# Machine-learning estimates for real and hypothetical materials (not calculations)

formula & symmetry & case & method & remark & defect formation energy with E$_F$ halfway between the VBM and CBM [eV] \\
\hline
Cu2MgSnSe4 & I-4 & Rh on Cu's site, in the growth that favours it most & ML-r2SCAN with HSE06 band edges & further charges may be stable & 1.81 \\